# Approximate values from a learned model for known or invented materials

* Ti13W2O32 [Pca21]: ML-r2SCAN+rVV10 effective mass of electrons 2.0 m_e
* Mg4ZnSe5 [C2/c]: ML-r²SCAN effective mass of electrons 0.24 m_e
* Na2CdBr4 [P63]: ML-r2SCAN+rVV10 effective mass of electrons 0.4 m_e
* Pd(NpO3)2 [Pbca]: ML-r2SCAN+rVV10 effective mass of electrons 4 m_e
* CaGaSiH [P3m1]: ML-r²SCAN effective mass of electrons 0.3 m_e
* Zn3AlRhO6 [Cmc21]: ML-r²SCAN effective mass of electrons 0.4 m_e
* Na6Ca7Al2P10 [Pmm2]: ML-r²SCAN effective mass of electrons 0.6 m_e
* IrSeCl [P3m1]: ML-r2SCAN+rVV10 effective mass of electrons 1.0 m_e